Machine-learning estimates, not calculations

## monoclinic HfO2 (P21/c), Be on Hf's site next to interstitial F
ML-estimated DFT-HSE06 results
complex binding energy (positive = bound) for Fermi energy at mid-gap: 0.06 eV